ML estimates for known or invented materials (not calculations):

an ML model of a dielectric-dependent hybrid + SOC predicts that the potassium tantalate–K0.5Ag0.5SbO3 heterointerface (substrate: BaSnO3(001)) (remark: this method failed a lab check) has a conduction band lineup (second layer measured from the first layer) of -2.04 eV.
an ML model of a dielectric-dependent hybrid + SOC predicts that the β-Al0.75Ga1.25O3–β-AlGaO3 heterointerface (substrate: β-In1.5Ga0.5O3(−201)) (remark: this method failed a lab check) has a conduction band lineup (second layer measured from the first layer) of 0.23 eV.
an ML model of a dielectric-dependent hybrid + SOC gives the silver tantalate–strontium stannate heterointerface (substrate: SrTiO3(001)) (remark: this method failed a lab check) a conduction band lineup (second layer measured from the first layer) of 0.20 eV.
an ML model of a dielectric-dependent hybrid + SOC predicts that BaGeO3/KTaO3 on LaInO3(001) (remark: this method failed a lab check) has a conduction band lineup (second layer measured from the first layer) of 1.69 eV.